Machine-learning estimates, not calculations

1. F-43m InP(100)/Fm-3m AgBr(110) interface: estimated r2SCAN+rVV10 work of separation 1 J/m²
2. C2/m Nb2Se(100)/Pm-3m TmTl(111) interface: estimated r2SCAN+rVV10 work of separation 1.8 J/m²